# A fitted model's guesses for known or invented materials

- trigonal strontium fluoride (SrF2) (space group P-3): ML-DFT (r2SCAN) high-frequency dielectric constant 2.2
- amorphous Sn12Ge83Te5: ML-r2SCAN+rVV10 (remark: a learned potential made the glass) density 5.6 g/cc
- orthorhombic potassium silver niobium selenide (KAg2NbSe4) (space group Ama2), Cd at the Ag position: ML-DD-RSH-CAM (remark: further charges may be stable) (-/0) defect level above the top of the valence band 2.3 eV
- Cu (100) deposited on BeO (0001)A: ML-r2SCAN+rVV10 (remark: this method failed a lab check) separation work 1.2 J m⁻²
- NdSe (100) deposited on AgYTe2 (001): ML-r2SCAN+rVV10 (remark: this method failed a lab check) separation work 0.8 J m⁻²
- Sc3Mn4ZnGe9 (space group Pnma): ML-DFT (r2SCAN) electron-phonon resistivity at 300 K 96 μΩ cm
- monoclinic gallium molybdenum nitride (GaMo3N5) (space group Cm), (010) facet: ML-DFT (r2SCAN) work function φ 4.4 eV
- bilayer VO(OH)2: ML-r2SCAN+rVV10 (remark: this method failed a lab check) interfacial work of separation 0.93 J m⁻²
- triclinic silver rhenium oxide (AgReO4) (space group P-1): ML-r2SCAN+U+rVV10 rigidity modulus 12 GPa
- orthorhombic RuSbAs (space group Pmn21), temperature: 300: ML-DFT (r2SCAN) isotope-pure κph at T = 300 K, averaged over directions (BTE, r2SCAN) 25 W m-1 K-1
- BaPdAgSb2 (space group Pmmm): ML-DFT (r2SCAN) (remark: without LO-TO splitting) highest Γ-point phonon frequency 175 cm⁻¹
- Hg0.3125Cd0.6875S/In0.6875Ga0.3125P interface, (110) orientation, at the in-plane lattice constant of GaAs0.8125P0.1875: ML-HSE06 + SOC (remark: this method failed a lab check) conduction band offset of In0.6875Ga0.3125P with respect to Hg0.3125Cd0.6875S 0.9 eV